Estimates from a network trained on simulations for possibly hypothetical materials (not simulated directly):

amorphous In55Si33Zn12 oxide by ML-r2SCAN+rVV10 (remark: a learned potential made the glass) => Young's modulus 92 GPa
triclinic Au5Gd3O14Pt (P-1) by ML-r2SCAN+rVV10 (remark: without LO-TO splitting) => highest zone-center phonon frequency 699 cm⁻¹
amorphous Fe76Mo7W9B8 by ML-DFT-r2SCAN (remark: a learned potential made the glass) => density 9.18 g/cm³
triclinic Ba2CeLi2Se5 (P-1) by ML-r2SCAN+rVV10 => shear modulus 21.2 GPa